A fitted model's guesses for materials that may not exist:

[ML-r2SCAN] Fe3NiSb12 in R-3, No. 148, neutral V_Fe defect, at the Fe-rich extreme: formation energy = 1.34 eV
[ML-HSE06 + SOC] InAlAs (In content 12.5%)/GaAsP (P content 25%) heterojunction, strained to GaAs (001) (remark: this method failed a lab check): valence band offset E_v(In0.125Al0.875As) − E_v(GaAs0.75P0.25) = -0.37 eV
[ML-r²SCAN+rVV10] NaSbGeTe3 in Imm2, No. 44, neutral V_Te defect, at the Te-rich extreme: formation energy = 1.46 eV
[ML-r2SCAN] Hf3Au4Sn4 in I-42m, No. 121: predicted VBM–CBM gap = 0.51 eV
[ML-HSE06] CdS in F-43m, In on Cd's site (remark: further charges may be stable): (+/0) thermodynamic transition level above the valence band edge = 2.09 eV
[ML-HSE06] Na4Ca3Ti2Te3F30 in Fdd2, No. 43, (1 0 0) facet, from the bulk band edges: IP = 9.38 eV
[ML-r²SCAN with hybrid band edges] amorphous Ga0.7B0.3O1.09N0.27 on top of 4H-SiC (remark: a learned potential made the glass; this method failed a lab check): electron injection barrier = -0.31 eV
[ML-r²SCAN+rVV10 with HSE06 band edges] ScPt(111) [Pm-3m]/MoSe2(0001) [P63/mmc] (remark: this method failed a lab check): φ_Bn = 0.47 eV
[ML-r2SCAN] Mn2SnGe in C2/m, No. 12: E_f = -0.03 eV per atom
[ML-r²SCAN+rVV10 with HSE06 band edges] V(110) on a MgGa2O4(001) substrate: φ_Bn = 0.73 eV
[ML-r2SCAN] amorphous Al2O3 with a LuSc metal gate (remark: a learned potential made the glass): work of separation with slabs frozen at the interface geometry = 4.55 J/m^2
[ML-r2SCAN] LiLaLuBiO6 in P21, No. 4, (1 0 -1) facet: surface energy σ = 1.08 J/m^2
[ML-HSE06 + SOC] In0.375Ga0.625P/GaAs0.875Sb0.125 on Al0.3125Ga0.6875P(001) (remark: this method failed a lab check): conduction band offset E_c(GaAs0.875Sb0.125) − E_c(In0.375Ga0.625P) = -0.10 eV
[ML-r²SCAN+rVV10] C5H13N3O3 in Pnn2, No. 34: predicted VBM–CBM gap = 4.82 eV
[ML-r2SCAN] CsRbGa2O4 in C2/m, No. 12: E_f = -1.98 eV per atom
[ML-HSE06] Rb2Pu2MoO11 in P3m1: predicted VBM–CBM gap = 3.03 eV
[ML-r²SCAN+rVV10] Hg2MgZnSeS3 in Cm: shear modulus = 18.1 GPa
[ML-r²SCAN+rVV10] PdSe2 monolayer/Hf(10-10) interface: unrelaxed interfacial cleavage energy = 6.21 J/m^2
[an ML model of a dielectric-dependent hybrid + SOC] CaHfO3/La0.5Y0.5Al0.25Lu0.75O3 heterojunction, strained to SrTiO3 (001) (remark: this method failed a lab check): valence band offset E_v(CaHfO3) − E_v(La0.5Y0.5Al0.25Lu0.75O3) = -0.89 eV
[ML-r2SCAN] LaCdAsO in P4/nmm, No. 129, evaluated at temperature T = 300 K: isotopically pure lattice thermal conductivity = 4.2 W m⁻¹ K⁻¹
[ML-r²SCAN+rVV10] CsRb2Sb2Cl9 in P-3m1, No. 164: E_f = -1.68 eV per atom
[ML-r²SCAN+rVV10] amorphous Ge38Sb16S46 (remark: a learned potential made the glass): elastic modulus (E) = 32.2 GPa
[ML-r2SCAN] Ba2Au3In2 in Cmcm, No. 63, neutral V_Ba defect, at the Ba-rich extreme: formation energy = 2.47 eV
[ML-HSE06] Sc4Al2O in I4/mmm, No. 139: predicted VBM–CBM gap = 0.00 eV